Estimates for ideal, clean interfaces

Within ML-estimated r²SCAN+rVV10, the L12-ordered CuAu3(110)/tetragonal WB(001) interface is found to have a W_sep of 2.83 J m⁻².
P4/nmm SnO(001) on F-43m AlP(100) was studied in ML-estimated r²SCAN+rVV10, where its W_sep equals 0.74 J m⁻².
Within ML-estimated r²SCAN+rVV10, the tetragonal BaNb4O6(001)/orthorhombic Pb2OClF(010) interface (remark: this method failed a lab check: work of separation) is found to have a W_sep of 0.61 J m⁻².
Within ML-estimated r²SCAN+rVV10, the hexagonal La(0001)/cubic LiBr(100) interface (remark: this method failed a lab check: work of separation) is found to have a W_sep of 0.44 J m⁻².
Within ML-estimated r²SCAN+rVV10, Fm-3m Pt(110) on R-3 MnTiO3(01-12) (remark: this method failed a lab check: work of separation) is found to have a W_sep of 1.71 J m⁻².
Within ML-estimated r²SCAN+rVV10, the tetragonal PtS(101)/orthorhombic Sr3GeO(100) interface is found to have a W_sep of 1.76 J m⁻².
the hexagonal ZrB2(10-11)/orthorhombic perovskite NaMgF3(001) interface was studied in ML-estimated r²SCAN+rVV10 (remark: this method failed a lab check: work of separation), where its W_sep equals 1.11 J m⁻².
the orthorhombic Ni2Si(001)/orthorhombic Si2N2O(010) interface was studied in ML-estimated r²SCAN+rVV10 (remark: this method failed a lab check: work of separation), where its W_sep equals 2.4 J m⁻².
Ti(0001) bonded to VN(110) (rock salt type) was studied in ML-estimated r²SCAN+rVV10 (remark: this method has passed no lab check, and failed one on pairs that react), where its W_sep equals 5.15 J m⁻².
Within ML-estimated r²SCAN+rVV10, the tetragonal GeO2(100)/tetragonal Si3Ge(210) [diamond structure (310)] interface is found to have a W_sep of 1.14 J m⁻².
Within ML-estimated r²SCAN+rVV10, Be(0001) bonded to C-terminated Ti3AlC(111) (antiperovskite type) (remark: this method has passed no lab check, and failed one on pairs that react) is found to have a W_sep of 3.87 J m⁻².
F-43m InP(100) on Pm-3m KTaO3(110) was studied in ML-estimated r²SCAN+rVV10, where its W_sep equals 0.92 J m⁻².
Within ML-estimated r²SCAN+rVV10, the 413 MAX phase AlTi4N3(0001)/rhombohedral RbHoSe2(11-20) interface (remark: this method failed a lab check: work of separation) is found to have a W_sep of 1.71 J m⁻².
the B3 AlSb(110)/orthorhombic PtO2(100) interface was studied in ML-estimated r²SCAN+rVV10, where its W_sep equals 3.28 J m⁻².
Within ML-estimated r²SCAN+rVV10, the rhombohedral Ti5Al2C3(0001)/B2 LiTl(100) interface is found to have a W_sep of 2.57 J m⁻².
the tetragonal CaO2(001)/orthorhombic Gd3NbO7(010) interface was studied in ML-estimated r²SCAN+rVV10, where its W_sep equals 1.04 J m⁻².
Pm-3m FeNi3(110) on Fm-3m Ca(110) was studied in ML-estimated r²SCAN+rVV10, where its W_sep equals 2.78 J m⁻².
the antifluorite Ir2P(100)/cubic Cu3TaS4(100) interface was studied in ML-estimated r²SCAN+rVV10 (remark: this method failed a lab check: work of separation), where its W_sep equals 1.56 J m⁻².
the cubic LaPt2(110)/C11b TaNi2(001) interface was studied in ML-estimated r²SCAN+rVV10, where its W_sep equals 3.66 J m⁻².
the triclinic HfZrO4(001) [baddeleyite (001)]/tetragonal Bi2O2Te(101) interface was studied in ML-estimated r²SCAN+rVV10, where its W_sep equals 1.23 J m⁻².
Within ML-estimated r²SCAN+rVV10, the L12-ordered CuAu3(111)/orthorhombic Ca2SnO4(010) interface (remark: this method failed a lab check: work of separation) is found to have a W_sep of 1.19 J m⁻².
the hexagonal ZrB2(10-11)/B2 NdHg(111) interface was studied in ML-estimated r²SCAN+rVV10, where its W_sep equals 2.49 J m⁻².
Within ML-estimated r²SCAN+rVV10, the anti-ThCr2Si2-type Gd2BiO2(103)/tetragonal MoSi2(001) interface is found to have a W_sep of 1.62 J m⁻².
Within ML-estimated r²SCAN+rVV10, Im-3m W(100) on P213 RhSi(100) is found to have a W_sep of 4.52 J m⁻².
Within ML-estimated r²SCAN+rVV10, the tetragonal PdHg(101)/cubic V3Sn(110) interface is found to have a W_sep of 3.39 J m⁻².
Within ML-estimated r²SCAN+rVV10, the cubic ThO2(111)/rhombohedral NaLuS2(0001) interface is found to have a W_sep of 0.44 J m⁻².
Within ML-estimated r²SCAN+rVV10, Imma BaAg2(011) on Pnma K2SO4(100) (remark: this method failed a lab check: work of separation) is found to have a W_sep of 0.65 J m⁻².
the orthorhombic FeB(110)/rhombohedral Ti8C5(01-12) interface was studied in ML-estimated r²SCAN+rVV10, where its W_sep equals 3.48 J m⁻².
Within ML-estimated r²SCAN+rVV10, the orthorhombic AuSn4(001)/tetragonal HfH2(101) interface is found to have a W_sep of 1.36 J m⁻².
the orthorhombic BaPd(010)/trigonal Ag2F(10-10) interface was studied in ML-estimated r²SCAN+rVV10, where its W_sep equals 2.05 J m⁻².
Within ML-estimated r²SCAN+rVV10, the monoclinic MgV2O6(001)/tetragonal AgTaF6(110) interface is found to have a W_sep of 0.55 J m⁻².
the CuAu-type NbIr(101)/tetragonal Ta5Si3(110) interface was studied in ML-estimated r²SCAN+rVV10, where its W_sep equals 4.85 J m⁻².